Surrogate-model predictions

ZB GaAs, Si–C defect pair (Si_As–Cᵢ) by estimated HSE → pairing energy (positive = bound) for EF at the CBM 0.3 eV
m-HfO₂, Ta–Cu defect pair (Ta_Hf–Cuᵢ) by surrogate HSE → pairing energy (positive = bound) for (Ta_Hf–Cuᵢ)⁰ formed from Ta_Hf⁰ + Cuᵢ⁰ 0.66 eV
wurtzite AlN (P6₃mc), Niᵢ migration, charge state +1 by ML-predicted r²SCAN → migration barrier 0.99 eV
zinc-blende GaP, Cd–Zr defect pair (Cd_Ga–Zr_Ga) by ML-predicted HSE (remark: shallow levels aren't counted) → (0/-1) CTL above the VBM 2.14 eV
SiC (P63mc), Hf migration by the vacancy mechanism, 4H, on C's site, paired with a vacancy of C, charge 0 by ML-estimated r²SCAN → migration barrier 5.38 eV
c-BAs, As–N defect pair (As_B–Nᵢ) by estimated HSE → pairing energy (positive = bound) for EF at the VBM 0.71 eV
fcc Pt (Fm3̄m), Fᵢ migration by ML-estimated r²SCAN → migration barrier 1.07 eV
α-SnO, Cr–H defect pair (Crᵢ–Hᵢ) by ML-predicted HSE (remark: shallow levels aren't counted) → (+3/+1) CTL above the VBM 0.2 eV
wurtzite GaN (P6₃mc), Si–W defect pair (Si_Ga–W_Ga) by estimated HSE → pairing energy (positive = bound) for (Si_Ga–W_Ga)⁺¹ formed from Si_Ga⁺¹ + W_Ga⁰ 0.1 eV
cubic diamond (C), Ti–O defect pair (Ti_C–Oᵢ) by ML-estimated HSE (remark: shallow levels aren't counted) → (0/-2) CTL above the VBM 3.81 eV
α-Al₂O₃ (R3̄c), B–Ti defect pair (B_Al–Ti_Al) by surrogate HSE → pairing energy (positive = bound) for (B_Al–Ti_Al)⁺² formed from B_Al⁺¹ + Ti_Al⁺¹ 0 eV
diamond cubic Si (Fd-3m), P on Si's site next to interstitial Co by ML-estimated HSE (remark: shallow levels aren't counted) → (+1/0) CTL above the VBM 0.85 eV